Surrogate-model predictions

At the ML-predicted HSE06 level, an Y atom occupying an In site beside a Cd atom occupying an In site in c-In2O3 shows a binding energy (positive if they attract) (Cd_In(-1) + Y_In(0) → Cd_In–Y_In(-1)) of 0.05 eV.
At the estimated HSE06 level, the S-on-O substitution with the La-on-Zr substitution as its nearest neighbour in zircon, ZrSiO4 shows a binding energy (positive if they attract) (between neutral defects) of 1.45 eV.
At the ML-estimated HSE06 level, the nearest-neighbour pair of the H_i defect and Sr at a site normally held by Ga in wurtzite GaN shows a pair binding energy at total charge 0 of 1.46 eV.
According to surrogate HSE06, Li occupying one Ce site directly beside substitutional Hf on the Ce site in fluorite CeO2 has a binding energy of the pair in charge state +1 of 0.56 eV.